Machine-learning estimates, not calculations

alpha-quartz silica (space group P3_221), Ag dopant on a Si site adjacent to a F dopant on an O site by ML-HSE06 -> pair binding energy (energy cost of separating the pair) for Ag_Si[2-] + F_O[1+] -> (Ag_Si–F_O)[1-] 4.16 eV
cubic yttria, Cl dopant on an O site adjacent to a Zn dopant on an Y site by ML-predicted HSE06 -> pair binding energy (energy cost of separating the pair) for Cl_O[1+] + Zn_Y[0] -> (Cl_O–Zn_Y)[1+] 1.4 eV
m-hafnia, W dopant on a Hf site adjacent to the Cr interstitial by ML-estimated HSE06 -> pair binding energy (energy cost of separating the pair) for W_Hf[0] + Cr_i[0] -> (W_Hf–Cr_i)[0] 0.62 eV
zinc-blende ZnS, Be dopant on a Zn site adjacent to an O dopant on a S site by estimated HSE06 -> pair binding energy (energy cost of separating the pair) for Be_Zn[1+] + O_S[0] -> (Be_Zn–O_S)[1+] 0.29 eV
InGaZnO4 (space group P2/m), As on Zn's site next to a vacancy of O, an ordered alloy by ML-predicted HSE06 -> pair binding energy (energy cost of separating the pair) for As_Zn[1+] + V_O[1+] -> (As_Zn–V_O)[2+] 0.56 eV
h-boron nitride, P dopant on a B site adjacent to a Sc dopant on a B site by ML-estimated HSE06 -> pair binding energy (energy cost of separating the pair) for P_B[2+] + Sc_B[0] -> (P_B–Sc_B)[2+] 0.57 eV
diamond cubic silicon (space group Fd-3m), substitutional Se adjacent to the Na interstitial by ML-estimated HSE06 -> pair binding energy (energy cost of separating the pair) for Se_Si[1+] + Na_i[1+] -> (Se_Si–Na_i)[2+] -0.21 eV
periclase (magnesium oxide), Al dopant on a Mg site adjacent to an Y dopant on a Mg site by ML-predicted HSE06 -> pair binding energy (energy cost of separating the pair) for neutral pair from neutral constituents 0.46 eV
hexagonal gallium nitride, Li dopant on a Ga site adjacent to the N self-interstitial by surrogate HSE06 -> pair binding energy (energy cost of separating the pair) for Li_Ga[0] + N_i[1+] -> (Li_Ga–N_i)[1+] 3.47 eV
anatase titanium dioxide (space group I4_1/amd), Cl dopant on an O site adjacent to a Cl dopant on an O site by estimated HSE06 -> pair binding energy (energy cost of separating the pair) for neutral pair from neutral constituents -0.01 eV
bixbyite indium(III) oxide, Nb dopant on an In site adjacent to a Se dopant on an O site by estimated HSE06 -> pair binding energy (energy cost of separating the pair) for Fermi energy at mid-gap 0.02 eV
θ-Al2O3 (space group C2/m), Na on Al's site next to Re on Al's site by estimated HSE06 -> pair binding energy (energy cost of separating the pair) for Na_Al[2-] + Re_Al[1+] -> (Na_Al–Re_Al)[1-] 1.2 eV
wurtzite beryllium oxide (space group P6_3mc), C dopant on an O site adjacent to the Li interstitial by ML-estimated HSE06 -> pair binding energy (energy cost of separating the pair) for C_O[2+] + Li_i[1+] -> (C_O–Li_i)[3+] -0.8 eV
beta-silicon nitride (space group P6_3/m), Ge dopant on a Si site adjacent to an Y dopant on a Si site by ML-estimated HSE06 -> pair binding energy (energy cost of separating the pair) for neutral pair from neutral constituents 0.07 eV
rutile GeO2 (space group P42/mnm), As on O's site next to interstitial Li by estimated HSE06 -> pair binding energy (energy cost of separating the pair) for As_O[1-] + Li_i[1+] -> (As_O–Li_i)[0] 0.69 eV
A-type lanthana, Co interstitial adjacent to the Cu interstitial by ML-HSE06 -> pair binding energy (energy cost of separating the pair) for Co_i[0] + Cu_i[1-] -> (Co_i–Cu_i)[1-] 0.49 eV
cubic zinc selenide, Sn dopant on a Zn site adjacent to a Zn-site vacancy by ML-estimated HSE06 -> pair binding energy (energy cost of separating the pair) for Sn_Zn[2+] + V_Zn[2-] -> (Sn_Zn–V_Zn)[0] 1.63 eV
zinc-blende GaAs (space group F-43m), Cu on Ga's site next to I on As's site by ML-HSE06 -> pair binding energy (energy cost of separating the pair) for neutral pair from neutral constituents 3.52 eV
cassiterite (tin dioxide), Mg dopant on a Sn site adjacent to a Sr dopant on a Sn site by ML-predicted HSE06 -> pair binding energy (energy cost of separating the pair) for Mg_Sn[1-] + Sr_Sn[1-] -> (Mg_Sn–Sr_Sn)[2-] 0.98 eV
sphalerite-type cadmium telluride, Al dopant on a Cd site adjacent to a Ba dopant on a Cd site by ML-estimated HSE06 -> pair binding energy (energy cost of separating the pair) for Fermi energy at the conduction band edge 0.19 eV
zinc telluride (ZnTe) (space group F-43m), Cl dopant on a Te site adjacent to a Sb dopant on a Zn site by estimated HSE06 -> pair binding energy (energy cost of separating the pair) for Cl_Te[1+] + Sb_Zn[0] -> (Cl_Te–Sb_Zn)[1+] 0.63 eV
beta-Ga2O3 (space group C2/m), I on O's site next to Ti on Ga's site by ML-HSE06 -> pair binding energy (energy cost of separating the pair) for I_O[1+] + Ti_Ga[1+] -> (I_O–Ti_Ga)[2+] -0.5 eV
2H-aluminum nitride, In dopant on an Al site adjacent to a La dopant on an Al site by ML-estimated HSE06 -> pair binding energy (energy cost of separating the pair) for neutral pair from neutral constituents -0.07 eV
HfZrO4 (space group Pc), Ba on Zr's site next to Sr on Zr's site, an ordered alloy by surrogate HSE06 -> pair binding energy (energy cost of separating the pair) for Ba_Zr[1+] + Sr_Zr[0] -> (Ba_Zr–Sr_Zr)[1+] 0.87 eV
ZB indium phosphide, C dopant on an In site adjacent to a Li dopant on an In site by ML-estimated HSE06 -> pair binding energy (energy cost of separating the pair) for neutral pair from neutral constituents 1.95 eV
alpha-germanium, substitutional Cl adjacent to the N interstitial by estimated HSE06 -> pair binding energy (energy cost of separating the pair) for Cl_Ge[1+] + N_i[0] -> (Cl_Ge–N_i)[1+] 1.84 eV
monoclinic ZrO2 (space group P21/c), Sr on Zr's site next to W on Zr's site by estimated HSE06 -> pair binding energy (energy cost of separating the pair) for Sr_Zr[2-] + W_Zr[0] -> (Sr_Zr–W_Zr)[2-] 0.18 eV
CaF2 (space group Fm-3m), B on Ca's site next to Be on Ca's site by ML-predicted HSE06 -> pair binding energy (energy cost of separating the pair) for Fermi energy at mid-gap 0.67 eV
4H-SiC (space group P63mc), Mg on C's site next to Mo on Si's site by estimated HSE06 -> pair binding energy (energy cost of separating the pair) for neutral pair from neutral constituents 2.63 eV
zinc-blende SiGe, Be dopant on a Si site adjacent to the F interstitial, ordered alloy structure by ML-predicted HSE06 -> pair binding energy (energy cost of separating the pair) for Be_Si[2-] + F_i[1+] -> (Be_Si–F_i)[1-] 1.13 eV
zinc-blende gallium phosphide, In dopant on a Ga site adjacent to a Ga-site vacancy by estimated HSE06 -> pair binding energy (energy cost of separating the pair) for In_Ga[0] + V_Ga[2-] -> (In_Ga–V_Ga)[2-] 0.16 eV
Cu2O (space group Pn-3m), N on O's site next to interstitial Cr by ML-estimated HSE06 -> pair binding energy (energy cost of separating the pair) for Fermi energy at the valence band edge 1.12 eV